Rough figures, taken from calculations and perturbed at random

Formula & Symmetry & System & Functional & Remark & Result \\
\hline
cubic BAs & F-43m & Si_As-Si_As complex & approximate HSE06 & - & energy of the -1/-2 transition below the conduction band bottom 1.21 eV \\
α-Al2O3 & R-3c & C on Al's site next to C on Al's site & approximate HSE06 & C_Al–C_Al(-4) may not be converged; C_Al–C_Al(-6) may not be converged & transition level below conduction band (-4/-6) 1.46 eV \\
monoclinic ZrO2 & P21/c & complex of the Si_Zr substitutional defect and N at a site normally held by O at nearest-neighbour separation & approximate HSE06 & N_O–Si_Zr(+4) has rearranged away from the named sites & E_C − ε(+4/+3) 3.87 eV \\
tetragonal rutile SnO2 & - & complex of Sb on the Sn site and Zn replacing a Sn atom & approximate HSE06 & - & charge transition level (0/-1) below the conduction band minimum 1.71 eV \\